Surrogate-model predictions

- hexagonal perovskite Ba₅Ta₄O₁₅(0001) with a cubic LaS(100) overlayer: ML-r²SCAN+rVV10 (remark: this method failed a lab check: work of separation) interfacial work of separation 0.83 J/m2
- body-centered cubic K(110) with an orthorhombic Ru₂Si(001) overlayer: ML-r²SCAN+rVV10 interfacial work of separation 1.38 J/m2
- Immm V3B4(110) on Fm-3m BaS(100): ML-r²SCAN+rVV10 (remark: this method failed a lab check: work of separation) interfacial work of separation 0.94 J/m2
- half-Heusler YNiSb(110) with a monoclinic Co₂Al₉(001) overlayer: ML-r²SCAN+rVV10 (remark: this method failed a lab check: work of separation) interfacial work of separation 2.33 J/m2
- Pb(111)/Ca-terminated orthorhombic perovskite-type CaZrO₃(010): ML-r²SCAN+rVV10 (remark: this method failed a lab check: a work of adhesion's change between two substrates) interfacial work of separation 0.56 J/m2
- tetragonal MgH₂(110) with a rhombohedral RbLaS₂(0001) overlayer: ML-r²SCAN+rVV10 interfacial work of separation 0.22 J/m2
- orthorhombic SrCO₃(101) with a H-phase Ti₂AlN(0001) overlayer: ML-r²SCAN+rVV10 (remark: this method failed a lab check: work of separation) interfacial work of separation 1.13 J/m2
- orthorhombic ScGe(010) with a face-centered cubic Ac(110) overlayer: ML-r²SCAN+rVV10 interfacial work of separation 1.62 J/m2